Estimated by a model fitted to DFT

[ML-predicted r2SCAN+rVV10] Fm-3m BaS(100) on Pmn21 Cu2MgSiS4(010): interfacial work of separation = 0.48 J/m^2
[ML-predicted r2SCAN+rVV10] Cmcm YSi(010) on Pnma Co2Si(101): interfacial work of separation = 3.42 J/m^2
[ML-predicted r2SCAN+rVV10] tetragonal Pd4S(001)/bct In(110) interface: interfacial work of separation = 3.25 J/m^2
[ML-predicted r2SCAN+rVV10] Pm-3m AuZn(100) on R-3m BaTiF6(11-20) (remark: this method failed a lab check: work of separation): interfacial work of separation = 0.46 J/m^2
[ML-predicted r2SCAN+rVV10] tetragonal Pt2Si(101)/tetragonal Ti5Te4(100) interface: interfacial work of separation = 0.98 J/m^2
[ML-predicted r2SCAN+rVV10] I4/mcm Ir3Si(110) on R-3 SbI3(01-12) (remark: this method failed a lab check: work of separation): interfacial work of separation = 2.21 J/m^2
[ML-predicted r2SCAN+rVV10] cubic CaSe(100)/HfO2(010) [Pbca] interface: interfacial work of separation = 0.77 J/m^2
[ML-predicted r2SCAN+rVV10] Zn(0001) on IrO2(110) (rutile structure) (remark: this method has passed no lab check, and failed one on pairs that react): interfacial work of separation = 2.1 J/m^2
[ML-predicted r2SCAN+rVV10] hexagonal Nb2AlC(0001)/cubic PbTiO3(100) interface (remark: this method failed a lab check: work of separation): interfacial work of separation = 3.27 J/m^2
[ML-predicted r2SCAN+rVV10] Cmcm YGe(111) on P-6m2 LiPd(0001): interfacial work of separation = 2.65 J/m^2
[ML-predicted r2SCAN+rVV10] trigonal BaSb2O6(11-20)/monoclinic SrAl4O7(100) interface: interfacial work of separation = 1.57 J/m^2
[ML-predicted r2SCAN+rVV10] cubic HoTl(111)/cubic Fe4N(111) interface: interfacial work of separation = 3.34 J/m^2
[ML-predicted r2SCAN+rVV10] Pca21 ZrO2(110) on I41/a CaZnF4(112): interfacial work of separation = 1.4 J/m^2
[ML-predicted r2SCAN+rVV10] rhombohedral RbLaS2(0001)/tetragonal KInTe2(100) interface: interfacial work of separation = 0.21 J/m^2
[ML-predicted r2SCAN+rVV10] trigonal SrMg2Bi2(0001)/rhombohedral NaBiO3(0001) interface: interfacial work of separation = 1.9 J/m^2
[ML-predicted r2SCAN+rVV10] Imma NiFe2O4(100) [spinel (110)] on F-43m GaAs(110): interfacial work of separation = 1.47 J/m^2
[ML-predicted r2SCAN+rVV10] SrO(001) (rock salt type) covered by Al3Sc(111) (remark: this method failed a lab check: a work of adhesion's change between two substrates): interfacial work of separation = 0.79 J/m^2
[ML-predicted r2SCAN+rVV10] orthorhombic BaZnOS(010)/hexagonal InN(11-20) interface: interfacial work of separation = 0.79 J/m^2
[ML-predicted r2SCAN+rVV10] orthorhombic Ag3Sn(001)/tetragonal Rb2HgO2(110) interface (remark: this method failed a lab check: work of separation): interfacial work of separation = 0.62 J/m^2
[ML-predicted r2SCAN+rVV10] trigonal Ta2C(0001)/zinc-blende BN(111)B interface (remark: this method failed a lab check: work of separation): interfacial work of separation = 3.1 J/m^2
[ML-predicted r2SCAN+rVV10] cubic BaF2(111)/ε-GaSe(0001) interface: interfacial work of separation = 0.22 J/m^2
[ML-predicted r2SCAN+rVV10] orthorhombic WTe2(001)/tetragonal BaS3(100) interface (remark: this method failed a lab check: work of separation): interfacial work of separation = 0.28 J/m^2
[ML-predicted r2SCAN+rVV10] cubic MgPd(100)/TaN(10-10) [P-6m2] interface: interfacial work of separation = 2.21 J/m^2
[ML-predicted r2SCAN+rVV10] FeB-type ZrGe(110)/rhombohedral B(11-20) interface (remark: this method failed a lab check: work of separation): interfacial work of separation = 2.59 J/m^2
[ML-predicted r2SCAN+rVV10] cubic NaF(100)/rhombohedral LaCuO2(11-20) interface: interfacial work of separation = 0.49 J/m^2
[ML-predicted r2SCAN+rVV10] hexagonal TaSi2(10-10)/cubic LuPd(100) interface: interfacial work of separation = 3.38 J/m^2
[ML-predicted r2SCAN+rVV10] delafossite PtCoO2(0001)/rhombohedral BaNiF6(10-10) interface (remark: this method failed a lab check: work of separation): interfacial work of separation = 1.8 J/m^2
[ML-predicted r2SCAN+rVV10] cubic Fe(110)/tetragonal TiSb2(101) interface: interfacial work of separation = 3.15 J/m^2
[ML-predicted r2SCAN+rVV10] Pm-3n V3Sb(100) on Pnma GeS(100) (remark: this method failed a lab check: work of separation): interfacial work of separation = 2.29 J/m^2
[ML-predicted r2SCAN+rVV10] hexagonal Hf3Al3C5(0001)/cubic TaIr3(111) interface: interfacial work of separation = 4.8 J/m^2
[ML-predicted r2SCAN+rVV10] Fd-3m Fe3O4(111) on P42/mnm TaO2(100): interfacial work of separation = 1.72 J/m^2
[ML-predicted r2SCAN+rVV10] trigonal TiTe2(0001)/orthorhombic Ca3SiO(100) interface (remark: this method failed a lab check: work of separation): interfacial work of separation = 1.09 J/m^2